Estimated by a model fitted to DFT

[surrogate r²SCAN+rVV10] Pm3̄m RbCaF₃(100)/F4̄3m AlSb(100) junction: ideal work of separation = 0.87 J/m2
[surrogate r²SCAN+rVV10] R-3m RbLaO2(0001) on R-3m RbLuSe2(0001): ideal work of separation = 0.11 J/m2
[surrogate r²SCAN+rVV10] C2/m TaSb₂(101̄)/Pm3̄m TbMg(100) junction: ideal work of separation = 2.42 J/m2
[surrogate r²SCAN+rVV10] I4/mmm Gd₂BiO₂(101)/P3̄m1 ZrTe₂(0001) junction: ideal work of separation = 0.71 J/m2
[surrogate r²SCAN+rVV10] P6₃/mmc Ru(101̄0)/Fm3̄m Ir(100) junction: ideal work of separation = 6.28 J/m2
[surrogate r²SCAN+rVV10] P63/mmc WB2(0001) on Pm-3m PrB6(111): ideal work of separation = 3.93 J/m2
[surrogate r²SCAN+rVV10] Cmcm CaAg(010) on Pm-3m LaZn(111): ideal work of separation = 1.43 J/m2
[surrogate r²SCAN+rVV10] Pm3̄m ThRh₃(110)/F4̄3m BN(110) junction (remark: this method failed a lab check: work of separation): ideal work of separation = 2.27 J/m2
[surrogate r²SCAN+rVV10] P63/mmc Ti2InN(0001) on Pnma Cr3C(010): ideal work of separation = 5.97 J/m2
[surrogate r²SCAN+rVV10] Pnma Rb₂ZnCl₄(001)/P2₁2₁2₁ BaGeO₃(001) junction: ideal work of separation = 0.45 J/m2
[surrogate r²SCAN+rVV10] P4/nmm BiOF(001)/Fd3̄m Si(110) junction: ideal work of separation = 0.95 J/m2
[surrogate r²SCAN+rVV10] Fm3̄m Co₂MnSi(110)/I4/mmm Gd₂BiO₂(001) junction: ideal work of separation = 2.7 J/m2
[surrogate r²SCAN+rVV10] I4/mcm Zr₂Si(211)/Im3̄m W(110) junction: ideal work of separation = 4.9 J/m2
[surrogate r²SCAN+rVV10] P6₃/mcm Zr₅Ge₃(101̄0)/P4̄m2 Ga₂AsP(100) [zincblende (110)] junction (remark: this method failed a lab check: work of separation): ideal work of separation = 2.6 J/m2
[surrogate r²SCAN+rVV10] Fm3̄m ThGe(100)/Pnma FeB(110) junction: ideal work of separation = 2.66 J/m2
[surrogate r²SCAN+rVV10] P6₃/mmc Re(0001)/Fm3̄m Ba₂MgWO₆(111) junction (remark: this method failed a lab check: work of separation): ideal work of separation = 1.56 J/m2